{"compound": "I4/mcm Zr2Ni(101) on Fd-3m C(100)", "method": "ML-r2SCAN+rVV10 with HSE06 band edges", "remark": "this method failed a lab check", "electron barrier [eV]": 4.13}
{"compound": "I41/amd Mo2N(101) on I4/mmm SnF4(001)", "method": "ML-r2SCAN+rVV10 with HSE06 band edges", "remark": "this method failed a lab check", "electron barrier [eV]": 0.08}
{"compound": "TiSb2(112) [I4/mcm]/InGaZnO4(11-20) [R3m]", "method": "ML-r2SCAN+rVV10 with HSE06 band edges", "remark": "this method failed a lab check", "electron barrier [eV]": -0.02}
{"compound": "P63mc Ru7B3(10-10) on P4/nmm Bi2OS2(001)", "method": "ML-r2SCAN+rVV10 with HSE06 band edges", "remark": "this method failed a lab check", "electron barrier [eV]": -0.21}
{"compound": "PrH2(111) [Fm-3m]/Ba5Nb4O15(0001) [P-3m1]", "method": "ML-r2SCAN+rVV10 with HSE06 band edges", "remark": "this method failed a lab check; 4f levels left out", "electron barrier [eV]": 0.37}
{"compound": "Mo2B(001) [I4/mcm]/CaCO3(10-11) [R-3c]", "method": "ML-r2SCAN+rVV10 with HSE06 band edges", "remark": "this method failed a lab check", "electron barrier [eV]": 2.62}
{"compound": "HoAs(100) [Fm-3m]/Si2CN4(100) [Aea2]", "method": "ML-r2SCAN+rVV10 with HSE06 band edges", "remark": "this method failed a lab check; 4f levels left out", "electron barrier [eV]": 3.23}
{"compound": "NbGa3(101) [I4/mmm]/HfS3(001) [P21/m], coincidence cell 2", "method": "ML-r2SCAN+rVV10 with HSE06 band edges", "remark": "this method failed a lab check", "electron barrier [eV]": 0.21}
{"compound": "Fm-3m Au(100) on P21/m PbTi3O7(001)", "method": "ML-r2SCAN+rVV10 with HSE06 band edges", "remark": "this method failed a lab check", "electron barrier [eV]": 1.20}
{"compound": "V3B4(001) [Immm]/MnTiO3(01-12) [R-3]", "method": "ML-r2SCAN+rVV10 with HSE06 band edges", "remark": "this method failed a lab check", "electron barrier [eV]": 1.06}
{"compound": "ZrPtGe(100) [Pnma]/Li3Sb(100) [Fm-3m], coincidence cell 3", "method": "ML-r2SCAN+rVV10 with HSE06 band edges", "remark": "this method failed a lab check", "electron barrier [eV]": 0.54}
{"compound": "C(0001) [P63/mmc]/Ba3P4(010) [Fdd2]", "method": "ML-r2SCAN+rVV10 with HSE06 band edges", "remark": "this method failed a lab check", "electron barrier [eV]": 0.83}
{"compound": "Cr(100) [Im-3m]/SrO(100) [Fm-3m]", "method": "ML-r2SCAN+rVV10 with HSE06 band edges", "remark": "this method failed a lab check", "electron barrier [eV]": 0.82}
{"compound": "TiAl3(112) [I4/mmm]/Dy2O2Te(103) [I4/mmm]", "method": "ML-r2SCAN+rVV10 with HSE06 band edges", "remark": "this method failed a lab check; 4f levels left out", "electron barrier [eV]": 0.36}
{"compound": "Ag2F(10-10) [P-3m1]/Bi2O2Se(112) [I4/mmm]", "method": "ML-r2SCAN+rVV10 with HSE06 band edges", "remark": "this method failed a lab check", "electron barrier [eV]": -0.02}
{"compound": "Pt5Se4(001) [P21/c]/Sc2Si2O7(110) [C2/m]", "method": "ML-r2SCAN+rVV10 with HSE06 band edges", "remark": "this method failed a lab check", "electron barrier [eV]": 2.90}